ML estimates for possibly hypothetical materials (not simulated directly).

The (01-13) surface of Rb3BiV2O8 (space group P-3m1) (from the bulk band edges) was studied in ML-HSE, where its ionisation energy equals 6.4 eV.

The Sb self-interstitial ($\mathrm{Sb_{i}}$) in AlSbO$_{4}$ (space group Pbcn, orthorhombic) was studied in ML-r2SCAN with HSE06 band edges (remark: further charges may be stable), where its charge-state transition level (0/-) referenced to the VBM equals 3.9 eV.